Q: What does ML-r2SCAN+U shifted to the HSE06 gap give for Te3(AsO4)2 in P21/c?
A: The Δn at 589 nm is 0.122.

Task: estimate the ML-r2SCAN shifted to the HSE06 gap result for Cu2MnGeS4 in I-42m.
Answer: Δn at 589 nm 0.186